Estimated by a model fitted to DFT

BaSrTi$_{2}$O$_{6}$ (100) [perovskite (110)]/BaSiN$_{2}$ (010) interface
functional: ML-r2SCAN+rVV10
ideal work of separation (W$_{sep}$): 0.8 J/m^2

TbHg (111)/La$_{10}$Si$_{8}$O$_{3}$ (10-10) interface
functional: ML-r2SCAN+rVV10
ideal work of separation (W$_{sep}$): 2 J/m^2

PrSF (001)/Cu$_{2}$ZnSnS$_{4}$ (100) interface
functional: ML-r2SCAN+rVV10
ideal work of separation (W$_{sep}$): 0.4 J/m^2

KZnF$_{3}$ (100)/ZnCr$_{2}$O$_{4}$ (100) interface
functional: ML-r2SCAN+rVV10
ideal work of separation (W$_{sep}$): 1.9 J/m^2

ScNi$_{2}$ (111)/Pt$_{3}$Te$_{4}$ (0001) interface
functional: ML-r2SCAN+rVV10
ideal work of separation (W$_{sep}$): 2.1 J/m^2

Mg$_{2}$Sn (110)/Ge (110) interface
functional: ML-r2SCAN+rVV10
ideal work of separation (W$_{sep}$): 1.4 J/m^2

Pmn21 Cu2ZnSiS4(010) on I4/mmm Cs2HgO2(001)
functional: ML-r2SCAN+rVV10
ideal work of separation (W$_{sep}$): 0.2 J/m^2

YSe (100)/bcc W (100) interface
functional: ML-r2SCAN+rVV10
ideal work of separation (W$_{sep}$): 2 J/m^2